Properties predicted by machine learning for materials that may not exist (not first-principles results)

When 1L SnS₂/In(101) is calculated with ML-r2SCAN+rVV10, the unrelaxed work of adhesion is 0.61 J/m2.

We ran ML-r²SCAN on a-Y₂O₃-SiO₂ (37.4 mol% SiO₂, balance Y₂O₃) (remark: a learned potential made the glass) and found that its predicted bandgap with tail states is 4.29 eV.

When 1L GaTe/MoSi₂(110) is calculated with ML-r2SCAN+rVV10, the unrelaxed work of adhesion is 0.81 J/m2.

We ran ML-RPBE on the (11-20) facet of RuIr₂ (P-3m1, No. 164) and found that its RPBE adsorption energy of O is 0.25 eV.

We ran ML-r2SCAN+rVV10 on C12H11FO4S (P-1) and found that its predicted band gap Eg is 3.34 eV.

We ran ML-r2SCAN+rVV10 with HSE06 band edges on the Zr(0001)–pseudobrookite-structured Ta₃N₅(110) interface and found that its ΦBn is 0.25 eV.

When a substitutional Sb impurity at the Ge site (SbGe) in ordered Ge₀.₃₁₂₅Si₀.₆₈₇₅ (Cm, No. 8) is calculated with ML-r2SCAN with HSE06 band edges (remark: further charges may be stable), the trap level Et − Ev (0/-1) is 1.28 eV.

We ran ML-r²SCAN on the (0001) facet of Mg₂Mn₃O₈ (R-3m, No. 166) (from the bulk band edges) and found that its E_vac − E_VBM is 5.35 eV.

We ran ML-r²SCAN on Ti₅Si₃ deposited on GaN(0001) and found that its interface energy is 0.38 J/m2.

When CsMgCrF6 (P312) is calculated with ML-r2SCAN+U (remark: without LO-TO splitting), the highest-frequency Γ mode without LO–TO splitting is 576 cm^-1.

When the (10-12) facet of LaVSi₃ (P6₃/mmc, No. 194) is calculated with ML-r2SCAN+rVV10, the work function φ is 3.99 eV.

We ran ML-HSE06 with spin–orbit coupling on the In₀.₈₇₅Al₀.₁₂₅P–AlAs heterointerface, coherently strained to (001)-oriented InP (remark: this method failed a lab check) and found that its conduction band offset (AlAs relative to In₀.₈₇₅Al₀.₁₂₅P) is 0.17 eV.

When CsSrPO₄ (P2₁/m, No. 11) (at a temperature of 300 K) is calculated with ML-r²SCAN, the monoisotopic lattice thermal conductivity is 0.96 W/(m·K).

We ran ML-r²SCAN on NbMoRh6 (P4/mmm) and found that its Drude plasma frequency is 5.46 eV.

When a substitutional N impurity at the O site (NO) in Zn₂SnO₄ (Imma, No. 74) is calculated with ML-HSE06 (remark: further charges may be stable), the trap level Et − Ev (+1/0) is 0.45 eV.

When amorphous La₂O₃-doped Ta₂O₅ (13 mol% La₂O₃) is calculated with ML-r2SCAN+rVV10 (remark: a learned potential made the glass), the density (d) is 7.44 g/cm³.